Estimates only: a machine-learned model predicted what each named method would give, and no value below is a calculation or measurement. Some random noise has been added.

Based on ML-HSE06, the neutral-state binding energy for SiGe containing substitutional Li on the Si site and the Y_Ge substitutional defect as nearest neighbours is estimated at 2.9 eV.
We consider interstitial Mn trapped by a vacancy with three Zn on neighbouring lattice sites in silicon, for which the ML-HSE06 neutral-interstitial binding energy is 2.6 eV.
Density functional theory with ML-HSE06 puts the binding energy (neutral pair relative to its separate neutral parts, positive if bound) for the nearest-neighbour configuration of O substituting for Ge and Zr at a site normally held by Ge in SiGe (F-43m) at about 1.4 eV.
ML-HSE06 pair binding strength (energy by which the neutral pair lies below its separate neutral constituents) for the nearest-neighbour pair of Se at a site normally held by Si and an interstitial Zr atom in SiGe, ordered as zinc blende (the real alloy is random): 1.4 eV.
ML-HSE06 puts the incremental interstitial binding energy for the defect in Si (Fd-3m) made by adding an interstitial S atom to a single Mg2V defect (remark: all defects neutral) at 4.6 eV.
ML-HSE06 predicts the total vacancy-dopant binding energy for the vacancy-centred In3SnV cluster in Si (Fd-3m) (remark: all defects neutral) to be about 6.1 eV.
For a defect pair in Ge (Fd-3m) with the Li_i defect next to the Ru-on-Ge substitution (remark: all defects neutral), the ML-HSE06 pair binding energy is 1.4 eV.
For a system consisting of a defect pair in SiGe, ordered as zinc blende (the real alloy is random) with the Ru-on-Si substitution next to Al on the Ge sublattice, the ML-HSE06 neutral complex binding energy is 0.18 eV.
Next is a single Si atom replacing Ge paired with the Sb_Ge substitutional defect at nearest-neighbour distance in germanium, where ML-HSE06 puts the neutral complex binding energy at 0.32 eV.
ML-HSE06 predicts the complex binding energy (sum of the two neutral formation energies minus that of the neutral pair) for the As-on-Ge substitution paired with substitutional Be on the Ge site at nearest-neighbour distance in SiGe (F-43m) to be 1.3 eV.
For a complex of one vacancy and one Bi and three S on adjoining lattice sites in germanium (remark: all defects neutral), the cumulative binding energy at the ML-HSE06 level of theory is 8.4 eV.
The ML-HSE06 functional places the defect-defect binding energy for Cl at a site normally held by Si and vanadium occupying one Si site in adjacent positions in the silicon lattice (remark: all defects neutral) at about 2.1 eV.
For the vacancy-centred BeIn2V cluster in germanium (remark: all defects neutral), ML-HSE06 gives the total binding energy as 3.0 eV.
